Crystal; Symmetry; Functional; Debye temperature [K]
BaPtIn2; Cmcm; ML-DFT (r2SCAN); 188
TiAl2Si; No. 131; ML-DFT (r2SCAN); 661